Within ML-r²SCAN, a (010)-oriented surface of Zr2RuO6 (Pmn21) is found to have an E_surf of 1.21 J/m^2.
Within ML-r²SCAN, a (110)-oriented surface of La5Ir2Hg2 (Cmce) is found to have an E_surf of 0.76 J/m^2.
Within ML-r²SCAN, a (001)-oriented surface of Al10Si2O19 (Pm) is found to have an E_surf of 1.06 J/m^2.
Within ML-r²SCAN, a (103)-oriented surface of BaAgAl2Sn (I4mm) is found to have an E_surf of 0.72 J/m^2.
Within ML-r²SCAN, the (111) surface of ErPt2 (Fd-3m) is found to have an E_surf of 1.67 J/m^2.
A (210)-oriented surface of ScTaTc2 (Fm-3m) was studied in ML-r²SCAN, where its E_surf equals 2.68 J/m^2.
Within ML-r²SCAN, a (130)-oriented surface of RbMn2Fe5O12 (P42/m) is found to have an E_surf of 1.07 J/m^2.
A (11-21)-oriented surface of TaOsP (P-62m) was studied in ML-r²SCAN+rVV10, where its E_surf equals 2.10 J/m^2.
A (101)-oriented surface of NdBSe2 (Cmcm) was studied in ML-r²SCAN+rVV10, where its E_surf equals 0.54 J/m^2.
The (10-1) surface of Cu5Si3 (C2/m) was studied in ML-r²SCAN, where its E_surf equals 0.89 J/m^2.
Within ML-r²SCAN, a (02-21)-oriented surface of Fr4CI3 (R-3m) is found to have an E_surf of 0.10 J/m^2.
Within ML-r²SCAN+rVV10, a (111)-oriented surface of Mo3Fe3S (Fd-3m) is found to have an E_surf of 2.31 J/m^2.
The (11-20) surface of MgZnSeS (R3m) was studied in ML-r²SCAN, where its E_surf equals 0.52 J/m^2.
Within ML-r²SCAN, a (100)-oriented surface of Zr6AsS2 (Pnnm) is found to have an E_surf of 1.43 J/m^2.
A (210)-oriented surface of LaYSe3 (Pnma) was studied in ML-r²SCAN+rVV10, where its E_surf equals 0.79 J/m^2.
The (01-12) surface of Ca3Hf5N8 (R-3m) was studied in ML-r²SCAN, where its E_surf equals 1.25 J/m^2.